{"compound": "Mg2Ho", "space_group": "P63/mmc, No. 194", "method": "ML-r2SCAN", "resistivity–mean free path product (ρλ) [×10⁻¹⁶ Ω m²]": 16.7}
{"compound": "interface between Fe(110) and polar orthorhombic hafnia-structured HfO2(110)", "method": "ML-r2SCAN+rVV10", "remark": "this method failed a lab check", "Young's contact angle [degrees]": 107}
{"compound": "Pt2Si(112)/Nb2Se3(10-1)", "method": "ML-r2SCAN+rVV10", "contact potential difference [eV]": 0.54}
{"compound": "Ga2Ag2Se3S", "space_group": "C2, No. 5", "system": "carbon at an interstitial site", "method": "ML-r2SCAN, against HSE06's band edges", "ionization energy of the deepest defect level, measured from the nearer band edge [eV]": 0.59}
{"compound": "F-43m LuNiSb(110) on C2/c V2Se9(110)", "method": "ML-r2SCAN+rVV10 with HSE06 band edges", "conduction band offset Ec(film) − Ec(substrate) [eV]": -0.36}
{"compound": "Zr6Mn16Co2Cl27O9", "space_group": "P-1", "method": "ML-r2SCAN+U", "sound velocity vT (shear mode) [km/s]": 2.07}
{"compound": "TlSrOF", "space_group": "P4/nmm, No. 129", "method": "ML-r2SCAN", "AU": 2.44}
{"compound": "CuCaSb", "space_group": "P63/mmc, No. 194", "method": "ML-r2SCAN", "elastic constant C12 [GPa]": 47}